Machine-learning estimates, not calculations

When Ca(111) bonded to ZrO$_2$(100) (polar orthorhombic hafnia type) is calculated with surrogate r2SCAN+rVV10 (remark: this method failed a lab check: a work of adhesion's change between two substrates), the work of separation is 1.68 J/m^2.

When Pm-3m RuAl(100) on P63/mmc LaSeF(10-14) is calculated with surrogate r2SCAN+rVV10 (remark: this method failed a lab check: work of separation), the work of separation is 2.22 J/m^2.

When CoAl(110) bonded to TaN-terminated ε-Fe2N-structured Ta$_2$N($\bar{1}$2$\bar{1}$1) is calculated with surrogate r2SCAN+rVV10 (remark: this method has passed no lab check, and failed one on pairs that react), the work of separation is 3.93 J/m^2.

When Pm-3m SrMnO3(111) on P63/mmc LiO(0001) is calculated with surrogate r2SCAN+rVV10, the work of separation is 1.74 J/m^2.

We ran surrogate r2SCAN+rVV10 on cubic V$_3$Ge(111) grown on tetragonal Co$_2$B(101) and found that its work of separation is 4.72 J/m^2.

When monoclinic TiO(001) grown on cubic YH$_2$(110) is calculated with surrogate r2SCAN+rVV10, the work of separation is 2.03 J/m^2.

When cubic MgAu(111) grown on cubic SrF$_2$(111) is calculated with surrogate r2SCAN+rVV10 (remark: this method failed a lab check: work of separation), the work of separation is 0.61 J/m^2.

When P42/mnm GeO2(101) on Fm-3m PbSe(111) is calculated with surrogate r2SCAN+rVV10, the work of separation is 0.45 J/m^2.